Machine-learning estimates, not calculations

orthorhombic Pd3Te2(010) on orthorhombic IrGe(001) by ML-r2SCAN+rVV10 -> interfacial work of separation 2.2 J m-2
Zn(0001) on top of TaB(101) (CrB type) by ML-r2SCAN+rVV10 (remark: this method has passed no lab check, and failed one on pairs that react) -> interfacial work of separation 2.7 J m-2
Cmcm ScGe2(021) on R-3m RbHoO2(10-14) by ML-r2SCAN+rVV10 (remark: this method failed a lab check: work of separation) -> interfacial work of separation 0.7 J m-2
tetragonal Zr3GeO8(101) on tetragonal ZnSnP2(110) by ML-r2SCAN+rVV10 -> interfacial work of separation 1.4 J m-2
hexagonal YCu5(10-10) on tetragonal PdHg(111) by ML-r2SCAN+rVV10 -> interfacial work of separation 3 J m-2
cubic FeNi3(100) on tetragonal Cr5B3(001) by ML-r2SCAN+rVV10 -> interfacial work of separation 6.5 J m-2
tetragonal Hf3Te2(001) on chalcopyrite CaGeN2(001) by ML-r2SCAN+rVV10 (remark: this method failed a lab check: work of separation) -> interfacial work of separation 0.7 J m-2
Fm-3m Au(100) on P63/mmc AlTi4N3(0001) by ML-r2SCAN+rVV10 -> interfacial work of separation 4.4 J m-2
P63/mmc Pt2B(0001) on R-3 CaPtF6(11-20) by ML-r2SCAN+rVV10 (remark: this method failed a lab check: work of separation) -> interfacial work of separation 0.9 J m-2
full-Heusler Co2FeAl(110) on rhombohedral CsICl2(01-12) by ML-r2SCAN+rVV10 (remark: this method failed a lab check: work of separation) -> interfacial work of separation 1.7 J m-2
L12 PaIr3(100) on antifluorite Na2O(111) by ML-r2SCAN+rVV10 (remark: this method failed a lab check: work of separation) -> interfacial work of separation 1.2 J m-2
body-centered cubic Li(111) on tetragonal Ta2Si(112) by ML-r2SCAN+rVV10 -> interfacial work of separation 2.3 J m-2
Fm-3m ErAs(100) on Pm-3m ZrRh3(100) by ML-r2SCAN+rVV10 -> interfacial work of separation 3.7 J m-2
cubic LaCd(111) on face-centered cubic Pd(111) by ML-r2SCAN+rVV10 -> interfacial work of separation 3.7 J m-2
cubic TmAu(110) on orthorhombic WP2(010) by ML-r2SCAN+rVV10 -> interfacial work of separation 2.5 J m-2
Li(110) on MoN(10−11) (δ-MoN structure) by ML-r2SCAN+rVV10 (remark: this method has passed no lab check, and failed one on pairs that react) -> interfacial work of separation 2.6 J m-2
I41md NbP(001) on P4/mmm MnAl(201) by ML-r2SCAN+rVV10 -> interfacial work of separation 3.8 J m-2
hexagonal La(0001) on MAX-phase Ti2GaN(0001) by ML-r2SCAN+rVV10 -> interfacial work of separation 2.8 J m-2
inverse perovskite Ti3InN(100) on tetragonal CdSnP2(100) by ML-r2SCAN+rVV10 (remark: this method failed a lab check: work of separation) -> interfacial work of separation 2.5 J m-2
cubic CuBr(110) on tetragonal ZnSiAs2(110) by ML-r2SCAN+rVV10 -> interfacial work of separation 0.9 J m-2
monoclinic Cu2SiSe3(010) on cubic SiGe(110) by ML-r2SCAN+rVV10 -> interfacial work of separation 1.9 J m-2
Fd-3m TiW(100) [bcc (100)] on Fd-3m YPt2(110) by ML-r2SCAN+rVV10 -> interfacial work of separation 4.2 J m-2
hexagonal NiSb(10-10) on antifluorite Ir2P(111) by ML-r2SCAN+rVV10 -> interfacial work of separation 2 J m-2
tetragonal Ta2B(001) on tetragonal BaTiO3(100) by ML-r2SCAN+rVV10 (remark: this method failed a lab check: work of separation) -> interfacial work of separation 3.5 J m-2
cubic HoTe(100) on bcc Cs(110) by ML-r2SCAN+rVV10 -> interfacial work of separation 0.4 J m-2
face-centered cubic Pd(110) on hexagonal Ta2AlC(0001) by ML-r2SCAN+rVV10 -> interfacial work of separation 5.4 J m-2
hexagonal Tm(0001) on ζ-Fe2N-type W2C(010) by ML-r2SCAN+rVV10 -> interfacial work of separation 4.4 J m-2
Au(001) on top of Ta-ended Ta2N(10−11) (ε-Fe2N type) by ML-r2SCAN+rVV10 (remark: this method has passed no lab check, and failed one on pairs that react) -> interfacial work of separation 4.2 J m-2
Pnma MoGe2(100) on Im-3m Nb(110) by ML-r2SCAN+rVV10 -> interfacial work of separation 3.9 J m-2
M-LiTa3O8(110) on tetragonal InGaAs2(100) [zincblende (110)] by ML-r2SCAN+rVV10 -> interfacial work of separation 0.4 J m-2
tetragonal Pb2ZrTiO6(100) [perovskite (110)] on orthorhombic LaLuO3(100) by ML-r2SCAN+rVV10 -> interfacial work of separation 2.7 J m-2
Fm-3m Th(100) on Fm-3m NbN(100) by ML-r2SCAN+rVV10 -> interfacial work of separation 2.6 J m-2